At the ML-r²SCAN+rVV10 level, the Mo(111)/single-layer α-In₂Se₃ (tetrahedral In down) contact shows a work of adhesion W_adh for rigid separation of 4.82 J m⁻².

At the ML-r²SCAN+rVV10 level, the Mo(111)/single-layer TiS₃ contact shows a work of adhesion W_adh for rigid separation of 5.39 J m⁻².

At the ML-r²SCAN+rVV10 level, the Os(10-10)/single-layer PtS₂ contact shows a work of adhesion W_adh for rigid separation of 2.99 J m⁻².

According to ML-r²SCAN+rVV10, the VSe₂/single-layer BiOBr contact has a work of adhesion W_adh for rigid separation of 0.24 J m⁻².

At the ML-r²SCAN+rVV10 level, monolayer ZrS2 on Ir(111) shows a work of adhesion W_adh for rigid separation of 1.67 J m⁻².

According to ML-r²SCAN+rVV10, the HfSiTe/single-layer WSSe (Se side down) contact has a work of adhesion W_adh for rigid separation of 0.29 J m⁻².

At the ML-r²SCAN+rVV10 level, monolayer SnO on HfTe2 shows a work of adhesion W_adh for rigid separation of 0.20 J m⁻².

At the ML-r²SCAN+rVV10 level, monolayer WSSe (S side down) on Zn(0001) shows a work of adhesion W_adh for rigid separation of 0.45 J m⁻².

At the ML-r²SCAN+rVV10 level, the Cd(10-10)/single-layer SnS₂ contact shows a work of adhesion W_adh for rigid separation of 0.50 J m⁻².

At the ML-r²SCAN+rVV10 level, monolayer SnS2 on ZrSiS shows a work of adhesion W_adh for rigid separation of 0.24 J m⁻².

According to ML-r²SCAN+rVV10, the Ru(10-10)/single-layer GeSe contact has a work of adhesion W_adh for rigid separation of 3.93 J m⁻².

According to ML-r²SCAN+rVV10, the VTe₂/single-layer BiOBr contact has a work of adhesion W_adh for rigid separation of 0.23 J m⁻².